Task: estimate the ML-r²SCAN result for a neutral vacant O site (Va_O) in NaSm4CuO8 in #65 (O-rich growth conditions).
Answer: formation energy E_f 1.89 eV

Q: What does ML-r2SCAN+rVV10 give for PtSn2(110)/Si(110), fit 2 (remark: this method failed a lab check)?
A: The interfacial work of separation is 1.83 J/m².

Q: What does ML-r2SCAN+rVV10 give for amorphous In0.61Zn0.28Nb0.11O1.47 (remark: a learned potential made the glass)?
A: The Young's modulus E is 102 GPa.

Q: What does ML-r2SCAN+rVV10 give for Na3SbSe4 in #217?
A: The E_form is -0.87 eV atom⁻¹.

Task: estimate the ML-HSE06 with spin–orbit coupling result for the junction between GaAs and InxAl1−xAs (x = 0.125) (substrate: In0.875Ga0.125As(001)) (remark: this method failed a lab check).
Answer: electron barrier from GaAs into In0.125Al0.875As 0.60 eV

Q: What does ML-HSE give for a substitutional vanadium impurity at the C site in C15H14O4S in #2 (remark: further charges may be stable)?
A: The ε(0/−1) − Ev is 3.18 eV.

Task: estimate the ML-r²SCAN result for Th14Mg4Ag3Pd3 in #152.
Answer: E_form -0.20 eV atom⁻¹

Q: What does ML-r2SCAN with HSE06 band edges give for a substitutional vanadium impurity at the Zn site in Sr2ZnO3 in #62 (in the growth limit that most favours this defect) (remark: further charges may be stable)?
A: The formation energy with the Fermi level at midgap is 0.59 eV.